Crystal & Method & Remark & Wetting angle [deg] \\
\hline
Fe(110) on TiC(001) (rock salt structure) & ML-r²SCAN+rVV10 & this method failed a lab check & 76 \\
Pb(001) on ZrN(001) (rock salt structure) & ML-r²SCAN+rVV10 & this method failed a lab check & 0 \\
N-terminated Ta$_{2}$N($\bar{1}$2$\bar{1}$1) (ε-Fe2N structure)/Ni(001) interface & ML-r²SCAN+rVV10 & this method failed a lab check & 67 \\
MoO$_{2}$(100) (tugarinovite structure)/In(101) interface & ML-r²SCAN+rVV10 & this method failed a lab check & 30 \\
Al3Sc(111) on Ni2B(101) (CuAl2 structure) & ML-r²SCAN+rVV10 & this method failed a lab check & 0 \\
YF$_{3}$(001) (β-YF3 structure)/Cu(001) interface & ML-r²SCAN+rVV10 & this method failed a lab check & 132 \\
BaWO$_{4}$(101) (scheelite structure)/Sb(0001) interface & ML-r²SCAN+rVV10 & this method failed a lab check & 102 \\
Bi(0001) on ZrO2(101) (tetragonal zirconia structure) & ML-r²SCAN+rVV10 & this method failed a lab check & 85 \\
Pt$_{2}$Si(112) (ThH2 structure)/Rh(111) interface & ML-r²SCAN+rVV10 & this method failed a lab check & 63 \\
V$_{2}$C(110) (ζ-Fe2N structure)/Ru(0001) interface & ML-r²SCAN+rVV10 & this method failed a lab check & 59 \\
Mo-terminated Mo$_{3}$Si(001) (A15 structure)/CuAu(101) interface & ML-r²SCAN+rVV10 & this method failed a lab check & 0 \\
BN(0001) (layered boron nitride structure)/Co(0001) interface & ML-r²SCAN+rVV10 & this method failed a lab check & 146 \\
PbWO$_{4}$(001) (scheelite structure)/Ti(0001) interface & ML-r²SCAN+rVV10 & this method failed a lab check & 79 \\
Li$_{3}$PO$_{4}$(010) (lithiophosphate structure)/Cu(001) interface & ML-r²SCAN+rVV10 & this method failed a lab check & 135 \\
TaN(10$\bar{1}$1) (ε-TaN structure)/Li(110) interface & ML-r²SCAN+rVV10 & this method failed a lab check & 0 \\
Os(0001) on GaN(10−10) (wurtzite structure) & ML-r²SCAN+rVV10 & this method failed a lab check & 109 \\
B-terminated ZrB$_{2}$(0001) (aluminium diboride structure)/Ni(111) interface & ML-r²SCAN+rVV10 & this method failed a lab check & 2 \\
ZnF$_{2}$(100) (rutile structure)/Au(001) interface & ML-r²SCAN+rVV10 & this method failed a lab check & 135 \\
YAlO$_{3}$(100) (orthorhombic perovskite structure)/NiAl(110) interface & ML-r²SCAN+rVV10 & this method failed a lab check & 108 \\
C-terminated WC(0001) (tungsten carbide structure)/Sb(0001) interface & ML-r²SCAN+rVV10 & this method failed a lab check & 0 \\
V-terminated V$_{3}$Si(001) (A15 structure)/Ni(111) interface & ML-r²SCAN+rVV10 & this method failed a lab check & 27 \\
ReO$_{3}$(110) (rhenium trioxide structure)/CuZn(110) interface & ML-r²SCAN+rVV10 & this method failed a lab check & 118 \\
SrO-terminated SrTiO$_{3}$(001) (cubic perovskite structure)/Li(110) interface & ML-r²SCAN+rVV10 & this method failed a lab check & 28 \\
Ni(111) on RhSi(110) (FeSi structure) & ML-r²SCAN+rVV10 & this method failed a lab check & 61 \\